Surrogate-model predictions

ML-r²SCAN+rVV10 predicts that the Al(100) [Fm-3m]/BaCu2O2(100) [I41/amd] interface (remark: this method failed a lab check: work of separation) has a work of separation of 1.12 J/m².

ML-r²SCAN+rVV10 gives R-3m Y2C(0001) on F-43m ErNiSb(110) (remark: this method failed a lab check: work of separation) a work of separation of 2.19 J/m².

ML-r²SCAN+rVV10 gives Cmcm BaPd(010) on P63/mmc Tb(10-10) a work of separation of 1.19 J/m².

ML-r²SCAN+rVV10 predicts that Fm-3m TaN(100) on P6/mmm LaGa2(10-12) has a work of separation of 1.71 J/m².

ML-r²SCAN+rVV10 predicts that I4/mcm Ta5Ge3(101) on Pm-3m HoHg(110) has a work of separation of 2.93 J/m².

ML-r²SCAN+rVV10 gives La(111) on top of MoO2(100) (tugarinovite structure) (remark: this method has passed no lab check, and failed one on pairs that react) a work of separation of 2.57 J/m².

ML-r²SCAN+rVV10 gives Fddd TiSi2(111) on I4/mmm Pa(101) a work of separation of 3.5 J/m².

ML-r²SCAN+rVV10 predicts that the MnPt(101) [P4/mmm]/RuB2(100) [Pmmn] interface has a work of separation of 3.62 J/m².